Estimates, from a fitted model

Each compound, then its ML-estimated electron affinity EA [eV]
I4Se is 4.37
Cr2Fe2O7Sr is 3.34
AgH8N5S3Zr3 is 3.31
LiSi2 is 3.36
Ta4O5 is 3.75
In0.7Ga0.3N is 4.47
Cd0.25Zn0.75Te is 3.77
KC2H6SeCl3 is 2.51